Machine-learning estimates, not calculations

When ZrB$_{2}$(10-11) (P6/mmm) with a Gd$_{2}$BiO$_{2}$(101) (I4/mmm) overlayer is calculated with surrogate r2SCAN+rVV10, the work of separation is 1.6 J m-2.
We ran surrogate r2SCAN+rVV10 on PtSe$_{2}$(0001) (P-3m1) with a Pm(0001) (P6$_{3}$/mmc) overlayer and found that its work of separation is 2.5 J m-2.
When R-3m GeSb2Te4(0001) on Cmc21 BaZnF4(110) is calculated with surrogate r2SCAN+rVV10, the work of separation is 0.3 J m-2.
We ran surrogate r2SCAN+rVV10 on Y(0001) on Al2O3(100) (β-gallia structure) (remark: this method failed a lab check: a work of adhesion's change between two substrates) and found that its work of separation is 0.9 J m-2.
We ran surrogate r2SCAN+rVV10 on Ga(111) (Cmce) with a Ti$_{5}$Al$_{2}$C$_{3}$(0001) (R-3m) overlayer and found that its work of separation is 3.5 J m-2.
When Fe$_{2}$B(001) (I4/mcm) with a Cs(110) (Im-3m) overlayer is calculated with surrogate r2SCAN+rVV10, the work of separation is 1 J m-2.
When Sm$_{2}$O$_{2}$Te(102) (I4/mmm) with a Si(100) (Fd-3m) overlayer is calculated with surrogate r2SCAN+rVV10, the work of separation is 1.6 J m-2.
We ran surrogate r2SCAN+rVV10 on SrCl$_{2}$(111) (Fm-3m) with an YbHg(100) (Pm-3m) overlayer (remark: this method failed a lab check: work of separation) and found that its work of separation is 0.3 J m-2.
When MgTi$_{2}$O$_{5}$(001) (Cmcm) with a ZnPdF$_{6}$(01-12) (R-3) overlayer is calculated with surrogate r2SCAN+rVV10, the work of separation is 1.1 J m-2.
We ran surrogate r2SCAN+rVV10 on Li(111) (Im-3m) with a Pd(111) (Fm-3m) overlayer and found that its work of separation is 3.1 J m-2.
We ran surrogate r2SCAN+rVV10 on I4/mcm Co2B(110) on I4/mmm La2O2Te(101) (remark: this method failed a lab check: work of separation) and found that its work of separation is 1.4 J m-2.
We ran surrogate r2SCAN+rVV10 on TiSe(10-10) (P6$_{3}$/mmc) with a Ti(10-11) (P6$_{3}$/mmc) overlayer and found that its work of separation is 2.8 J m-2.